{"formula": "LaCu2(10-11)/Cu2HgSiTe4(001)", "xc": "ML-r2SCAN+rVV10 with HSE06 band edges", "remark": "this method failed a lab check", "n-type Schottky barrier height [eV]": 0.3}
{"formula": "Pm-3n Mo3Si(100) on F-43m TaNiBi(110)", "xc": "ML-r2SCAN+rVV10 with HSE06 band edges", "remark": "this method failed a lab check", "n-type Schottky barrier height [eV]": 0.2}
{"formula": "ScAl3(100)/BeS(110)", "xc": "ML-r2SCAN+rVV10 with HSE06 band edges", "remark": "this method failed a lab check", "n-type Schottky barrier height [eV]": 1.3}
{"formula": "VTc(110)/Sr2NBr(10-11)", "xc": "ML-r2SCAN+rVV10 with HSE06 band edges", "remark": "this method failed a lab check", "n-type Schottky barrier height [eV]": 1.3}
{"formula": "Fm-3m NiSi2(110) on P63/m Si3N4(10-10), fit 2", "xc": "ML-r2SCAN+rVV10 with HSE06 band edges", "remark": "this method failed a lab check", "n-type Schottky barrier height [eV]": 3.7}
{"formula": "TiSi2(010) (Cmcm)/Mg2NF(001)", "xc": "ML-r2SCAN+rVV10 with HSE06 band edges", "remark": "this method failed a lab check", "n-type Schottky barrier height [eV]": 1.1}
{"formula": "ScPd3(100)/BaMgF4(010)", "xc": "ML-r2SCAN+rVV10 with HSE06 band edges", "remark": "this method failed a lab check", "n-type Schottky barrier height [eV]": 2.1}
{"formula": "P21/c MoO2(100) on Fm-3m Mg2Ge(110)", "xc": "ML-r2SCAN+rVV10 with HSE06 band edges", "remark": "this method failed a lab check", "n-type Schottky barrier height [eV]": 0.3}
{"formula": "TiN(100)/La2Si2O7(001)", "xc": "ML-r2SCAN+rVV10 with HSE06 band edges", "remark": "this method failed a lab check", "n-type Schottky barrier height [eV]": 2.2}
{"formula": "tetragonal YSi2(001)/tetragonal BaTiO3(110)", "xc": "ML-r2SCAN+rVV10 with HSE06 band edges", "remark": "this method failed a lab check", "n-type Schottky barrier height [eV]": 0.0}
{"formula": "NbSe3(001)/LuNbO4(010)", "xc": "ML-r2SCAN+rVV10 with HSE06 band edges", "remark": "this method failed a lab check", "n-type Schottky barrier height [eV]": 1.6}
{"formula": "YPt3(110)/K2PtCl6(111)", "xc": "ML-r2SCAN+rVV10 with HSE06 band edges", "remark": "this method failed a lab check", "n-type Schottky barrier height [eV]": 0.4}
{"formula": "HfIr3(110)/Au2O3(100)", "xc": "ML-r2SCAN+rVV10 with HSE06 band edges", "remark": "this method failed a lab check", "n-type Schottky barrier height [eV]": 1.1}
{"formula": "hexagonal NbN(10-10)/cubic BN(100)", "xc": "ML-r2SCAN+rVV10 with HSE06 band edges", "remark": "this method failed a lab check", "n-type Schottky barrier height [eV]": 4.0}
{"formula": "P6/mmm LaGa2(0001) on P63/mmc MnTe(0001)", "xc": "ML-r2SCAN+rVV10 with HSE06 band edges", "remark": "this method failed a lab check", "n-type Schottky barrier height [eV]": 0.6}
{"formula": "R-3m PtCoO2(0001) on Fm-3m UAs2(111)", "xc": "ML-r2SCAN+rVV10 with HSE06 band edges", "remark": "this method failed a lab check", "n-type Schottky barrier height [eV]": 0.3}
{"formula": "CoSi(100)/Li3Sb(110), coincidence cell 2", "xc": "ML-r2SCAN+rVV10 with HSE06 band edges", "remark": "this method failed a lab check", "n-type Schottky barrier height [eV]": 0.6}
{"formula": "TiAl3(001)/monoclinic HfO2(10-1)", "xc": "ML-r2SCAN+rVV10 with HSE06 band edges", "remark": "this method failed a lab check", "n-type Schottky barrier height [eV]": 1.5}
{"formula": "Fm-3m CoSi2(111) on P-3m1 La2O2Se(0001)", "xc": "ML-r2SCAN+rVV10 with HSE06 band edges", "remark": "this method failed a lab check", "n-type Schottky barrier height [eV]": 1.1}
{"formula": "TaN(10-10) (P-62m)/SrCN2(11-20)", "xc": "ML-r2SCAN+rVV10 with HSE06 band edges", "remark": "this method failed a lab check", "n-type Schottky barrier height [eV]": 1.4}
{"formula": "TiSe2(0001)/SiSe2(110)", "xc": "ML-r2SCAN+rVV10 with HSE06 band edges", "remark": "this method failed a lab check", "n-type Schottky barrier height [eV]": 1.7}
{"formula": "TaSi2(10-10)/RbLaS2(10-11)", "xc": "ML-r2SCAN+rVV10 with HSE06 band edges", "remark": "this method failed a lab check", "n-type Schottky barrier height [eV]": 0.7}
{"formula": "P6/mmm SrAg5(11-21) on Fm-3m CdF2(110)", "xc": "ML-r2SCAN+rVV10 with HSE06 band edges", "remark": "this method failed a lab check", "n-type Schottky barrier height [eV]": 0.2}
{"formula": "CoGe(110)/AlScN2(010) (Pmc21) [wurtzite (10-10)], coincidence cell 2", "xc": "ML-r2SCAN+rVV10 with HSE06 band edges", "remark": "this method failed a lab check", "n-type Schottky barrier height [eV]": 2.2}
{"formula": "HoRh(100)/AgNi2GaS4(100) (Pmn21)", "xc": "ML-r2SCAN+rVV10 with HSE06 band edges", "remark": "this method failed a lab check; 4f levels left out", "n-type Schottky barrier height [eV]": 0.7}
{"formula": "Ag2F(10-10)/Cu2CdSiTe4(110)", "xc": "ML-r2SCAN+rVV10 with HSE06 band edges", "remark": "this method failed a lab check", "n-type Schottky barrier height [eV]": 0.7}
{"formula": "Ni2Si(001)/Lu2WO6(001)", "xc": "ML-r2SCAN+rVV10 with HSE06 band edges", "remark": "this method failed a lab check", "n-type Schottky barrier height [eV]": 0.8}
{"formula": "Sb2Te(0001)/hexagonal ZnTe(10-10)", "xc": "ML-r2SCAN+rVV10 with HSE06 band edges", "remark": "this method failed a lab check", "n-type Schottky barrier height [eV]": 1.5}
{"formula": "TiN(100)/NaAlF4(010)", "xc": "ML-r2SCAN+rVV10 with HSE06 band edges", "remark": "this method failed a lab check", "n-type Schottky barrier height [eV]": 1.6}
{"formula": "HfN(100)/MgNb2O6(110)", "xc": "ML-r2SCAN+rVV10 with HSE06 band edges", "remark": "this method failed a lab check", "n-type Schottky barrier height [eV]": 0.6}
{"formula": "Ag(110)/RbLuSe2(10-14)", "xc": "ML-r2SCAN+rVV10 with HSE06 band edges", "remark": "this method failed a lab check", "n-type Schottky barrier height [eV]": 0.8}
{"formula": "Pd2Si(10-10)/BeSe(110)", "xc": "ML-r2SCAN+rVV10 with HSE06 band edges", "remark": "this method failed a lab check", "n-type Schottky barrier height [eV]": 1.7}